Estimates, from a fitted model

ML-estimated direct gap [eV]
FeGe2O7Sr2 is 2.99
thallium bromide TlBr3 is 2.25
Pb0.5Sr0.5Ti0.98Mn0.02O3 is 3.46
La0.7Bi1.3S3 is 1.53
ordered GeSe0.25S0.75 is 1.47
Br3Hf6N7 is 3.23
barium zirconium copper sulfide Ba2ZrCu2S5 is 1.33
Mn2N5Sb is 1.99
Si0.0442H0.0147Ge0.926Sn0.015 is 0.84
Rh0.25Ru0.75S1.97 is 1.52
HfNa2O7SSr is 6.30
scandium iodide ScI3 is 2.74
neodymium gadolinium selenide Nd0.6Gd1.4Se3 is 1.35
AgBiBr4I2Rb2 is 2.45
Na3Zn3Ge3SbP6 is 1.43
manganese phosphide MnP2 is 0.91
Zr0.25Hf0.75NCl is 3.49
FeGe4Ta0.4P3.6 is 0.75
yttrium tungsten nitride Y2WN4 is 2.64
GeS0.38Se0.62 is 1.32
BaCd2Mg6P2Sb4 is 1.50
GeMoSe4 is 1.13
N6O2RbTa is 3.94
BiFS is 2.36
BaPS4Tl is 3.09
SrDyAgSe3 is 2.40
Cs2AgBiBr1.4I4.6 is 2.06
BSCl is 4.56
GeSb2O6 (P42/mnm) is 3.15
Cs2CoHg3Sb2Se8 is 1.62
scandium nitride ScN2 is 2.22
zinc germanide Zn2Ge is 0.91